Machine-learning estimates, not calculations

[ML-predicted HSE06] quartz (silicon(IV) oxide) (space group P3221, no. 154), P(Si)-Ca(Si) associate (remark: shallow levels aren't counted): transition level above valence band (+1/0) = 1.54 eV
[ML-predicted HSE06] gallium mononitride, H(i)-Na(Ga) associate (remark: shallow levels aren't counted): transition level above valence band (+1/0) = 0.19 eV
[ML-predicted HSE06] monoclinic HfO2 (space group P21/c), Lu on Hf's site next to interstitial vanadium (V, which isn't a vacancy) (remark: shallow levels aren't counted): transition level above valence band (+1/0) = 3.52 eV
[surrogate HSE06] elemental silicon, Cr(i)-Pd(Si) associate (remark: shallow levels aren't counted): transition level above valence band (+1/0) = 0.36 eV
[surrogate HSE06] wurtzite AlN (space group P63mc), C on N's site next to Cl on N's site (remark: shallow levels aren't counted): transition level above valence band (+1/-1) = 5.23 eV
[surrogate HSE06] θ-aluminium oxide (space group C2/m, no. 12), Cl(i)-Ge(Al) associate (remark: shallow levels aren't counted): transition level above valence band (+1/0) = 3.22 eV
[surrogate HSE06] monoclinic indium gallium zinc oxide (space group P2/m, no. 10), Vac(Ga)-Si(Zn) associate, alloy in an ordered configuration (remark: shallow levels aren't counted): transition level above valence band (0/-1) = 1.2 eV
[surrogate HSE06] cubic yttrium(III) oxide, Ca(Y)-C(O) associate (remark: shallow levels aren't counted): transition level above valence band (0/-1) = 3.61 eV
[ML-predicted HSE06] zircon-type hafnium(IV) silicate, F(O)-Ag(Si) associate (remark: shallow levels aren't counted): transition level above valence band (+1/0) = 0.99 eV
[ML-predicted HSE06] gallium monophosphide, Te(P)-Ge(Ga) associate (remark: shallow levels aren't counted): transition level above valence band (+2/0) = 2.04 eV
[estimated HSE06] β-trisilicon tetranitride, vanadium interstitial next to a silicon-on-nitrogen antisite defect (remark: shallow levels aren't counted): transition level above valence band (+3/+2) = 1.2 eV
[surrogate HSE06] monoclinic zirconium oxide (space group P21/c, no. 14), In(Zr)-C(Zr) associate (remark: shallow levels aren't counted): transition level above valence band (-1/-3) = 4.32 eV
[ML-estimated HSE06] antiferrodistortive strontium titanium oxide, Cu(i)-B(Sr) associate (remark: shallow levels aren't counted): transition level above valence band (+2/0) = 3.05 eV
[estimated HSE06] bixbyite indium sesquioxide (space group Ia-3, no. 206), La(In)-Hf(In) associate (remark: shallow levels aren't counted): transition level above valence band (+2/+1) = 0.12 eV
[ML-predicted HSE06] rutile GeO2 (space group P42/mnm), Cu on Ge's site next to Nb on Ge's site (remark: shallow levels aren't counted): transition level above valence band (0/-1) = 1.08 eV
[ML-estimated HSE06] 4H-carborundum, Sc(C)-Mg(Si) associate (remark: shallow levels aren't counted): transition level above valence band (-1/-2) = 2.38 eV